Estimated by a model fitted to DFT

CsCl-type PrHg(111) deposited on cubic Co$_2$MnSi(111) / estimated r2SCAN+rVV10 / work of separation 3.2 J/m²
I-42m Cu2ZnGeS4(110) on F-43m InP(110) / estimated r2SCAN+rVV10 / work of separation 0.8 J/m²
hexagonal holmium(0001) deposited on hexagonal copper scandium oxide (10$\bar{1}$0) / estimated r2SCAN+rVV10 (remark: this method failed a lab check: work of separation) / work of separation 2.6 J/m²
R-3 Pd20Te7(11-20) on P4/mmm TiAl(001) / estimated r2SCAN+rVV10 / work of separation 4.3 J/m²
tetragonal titanium aluminide (001) deposited on trigonal MgBe$_2$N$_2$(0001) / estimated r2SCAN+rVV10 (remark: this method failed a lab check: work of separation) / work of separation 2 J/m²
orthorhombic LaRh(111) deposited on cubic Co$_2$MnSi(110) / estimated r2SCAN+rVV10 / work of separation 2.7 J/m²
hexagonal titanium(10$\bar{1}$1) deposited on cubic ScPt$_3$(111) / estimated r2SCAN+rVV10 / work of separation 4.9 J/m²
Fm-3m Co2FeAl(111) on R-3m RbSmO2(0001) / estimated r2SCAN+rVV10 (remark: this method failed a lab check: work of separation) / work of separation 0.5 J/m²